Surrogate-model predictions

Compound; Symmetry; System; Functional; Result
4H-SiC; -; -1 state of Au substituting Si and migrating via a Si vacancy; estimated r2SCAN; migration barrier 4.54 eV
monoclinic HfO2; P21/c; interstitial Na and an extra N atom between lattice sites on neighbouring sites; estimated HSE06; binding energy for all-neutral constituents 3.52 eV
β-Ga2O3; -; 1NN complex of substitutional Mo on the Ga site with the Cu_Ga substitutional defect; surrogate HSE06; binding energy of the +2 complex 0.95 eV